Estimated by a model fitted to DFT

crystal, symmetry, case, method, result
monoclinic HfO2, P21/c, Ca on Hf's site next to Na on Hf's site, estimated HSE06, "binding energy ((Ca_Hf–Na_Hf) (q = 0) formed from Ca_Hf (q = 0) + Na_Hf (q = 0), energy cost of separating the pair) 1.13 eV"
4H-silicon carbide, -, "vacancy-assisted diffusion of substitutional S on C sites, doubly negative", ML-estimated r2SCAN, migration barrier 4.02 eV
bixbyite In2O3, Ia-3, Hf on In's site next to Y on In's site, ML-predicted HSE06, "binding energy ((Hf_In–Y_In) (q = +1) formed from Hf_In (q = +1) + Y_In (q = 0), energy cost of separating the pair) 0.07 eV"
quartz (silica), "P3₂21, trigonal", Al_Si-Sr_Si associate, ML-predicted HSE06, "binding energy (Fermi level at the conduction band minimum, energy cost of separating the pair) -1.81 eV"